Surrogate-model predictions

Pd₂B(010) [Pnnm] deposited on Sr₄As₂O(001) [I4/mmm] | ML-predicted r2SCAN+rVV10 (remark: this method failed a lab check: work of separation) | work of separation per unit area: 1.96 J/m2
Pm-3m YPt3(111) on Fm-3m ZrB12(111) | ML-predicted r2SCAN+rVV10 | work of separation per unit area: 3.96 J/m2
Os(0001) on Li2SiO3(100) (lithium metasilicate structure) | ML-predicted r2SCAN+rVV10 (remark: this method failed a lab check: a work of adhesion's change between two substrates) | interface separation energy: 0.61 J/m2
C2/m CuAl(001) on R-3m Ba2NF(10-14) | ML-predicted r2SCAN+rVV10 (remark: this method failed a lab check: work of separation) | work of separation per unit area: 1.39 J/m2
YGe₃(010) [Cmcm] deposited on Sr₃Sn₂O₇(100) [Cmcm] | ML-predicted r2SCAN+rVV10 (remark: this method failed a lab check: work of separation) | work of separation per unit area: 2.09 J/m2
R-3m Y2C(0001) on R-3c GaF3(11-20) | ML-predicted r2SCAN+rVV10 (remark: this method failed a lab check: work of separation) | work of separation per unit area: 3.7 J/m2
Pd₃S(001) [Cmcm] deposited on gallium antimonide (110) [F4̄3m] | ML-predicted r2SCAN+rVV10 (remark: this method failed a lab check: work of separation) | work of separation per unit area: 1.9 J/m2
zirconium dodecaboride (110) [Fm3̄m] deposited on Cu₂SnTe₃(010) [Imm2] | ML-predicted r2SCAN+rVV10 | work of separation per unit area: 1.55 J/m2
titanium aluminide (110) [P4/mmm] deposited on lithium chloride (100) [Fm3̄m] | ML-predicted r2SCAN+rVV10 (remark: this method failed a lab check: work of separation) | work of separation per unit area: 0.43 J/m2
SrPd₂(100) [Fd3̄m] deposited on titanium carbide (100) [Fm3̄m] | ML-predicted r2SCAN+rVV10 | work of separation per unit area: 2 J/m2
Al3Sc(111) on Ta2O5(100) (B-type pentoxide structure) | ML-predicted r2SCAN+rVV10 (remark: this method failed a lab check: a work of adhesion's change between two substrates) | interface separation energy: 1.32 J/m2
cobalt(100) [Fm3̄m] deposited on zinc thioaluminate (111) [Fd3̄m] | ML-predicted r2SCAN+rVV10 (remark: this method failed a lab check: work of separation) | work of separation per unit area: 1.48 J/m2